Approximate values: calculated results with some random noise added.

For the pairing energy (positive means attraction) for neutral pair from neutral constituents of an interstitial H atom adjacent to a native O interstitial in bixbyite In2O3, approximate HSE06 yields about 0.32 eV.
With approximate HSE06, the pairing energy (positive means attraction) for neutral pair from neutral constituents for Al on Ge's site next to Si on Ge's site in rutile GeO2 (P42/mnm) is about 0.30 eV.
Method: approximate HSE06; property: pairing energy (positive means attraction) for neutral pair from neutral constituents; structure: C on O's site next to interstitial Ga in β-Ga2O3 (C2/m); value: 3.73 eV.
The approximate HSE06 value of the pairing energy (positive means attraction) for neutral pair from neutral constituents for F on O's site next to a vacancy of O in alpha-quartz GeO2 (P3121) is 1.1 eV.
The approximate HSE06 result for the pairing energy (positive means attraction) for neutral pair from neutral constituents of N at a substitutional site adjacent to N at a substitutional site in diamond cubic Si (Fd-3m, #227) is 3.24 eV.
Approximate HSE06 puts the pairing energy (positive means attraction) for neutral pair from neutral constituents for a substitutional C impurity at the N site adjacent to a substitutional Ti impurity at the Al site in w-AlN at 2.9 eV.
The value we adopt for the approximate HSE06 pairing energy (positive means attraction) for neutral pair from neutral constituents of a substitutional C impurity at the N site adjacent to a substitutional Zr impurity at the Al site in wurtzite AlN is about 3.80 eV.
The approximate HSE06 data give the pairing energy (positive means attraction) for neutral pair from neutral constituents for a substitutional Be impurity at the Ga site adjacent to an As vacancy in zincblende GaAs (remark: v_As can rearrange into a lower defect) as about 1.50 eV.
Density functional theory with approximate HSE06 puts the pairing energy (positive means attraction) for neutral pair from neutral constituents for a N vacancy adjacent to an interstitial H atom in 2H-AlN at 3.47 eV.
For the pairing energy (positive means attraction) for neutral pair from neutral constituents for Si on Al's site next to a vacancy of Al in alpha-Al2O3 (R-3c) (remark: Si_Al–v_Al can rearrange into a lower defect; v_Al can rearrange into a lower defect), the approximate HSE06 value is 7.1 eV.
As for a substitutional Y impurity at the Al site adjacent to an Al vacancy in corundum (Al2O3) (remark: Y_Al–v_Al can rearrange into a lower defect; v_Al can rearrange into a lower defect), the pairing energy (positive means attraction) for neutral pair from neutral constituents with approximate HSE06 comes out at 0.9 eV.
Using approximate HSE06, we find that the pairing energy (positive means attraction) for neutral pair from neutral constituents for S on Si's site next to interstitial Cl in diamond cubic Si (Fd-3m) is about 1.70 eV.
